CaCuScTe₃ (space group Pnma), (211) surface plane by ML-r2SCAN+rVV10 -> surface energy σ 0.6 J m⁻²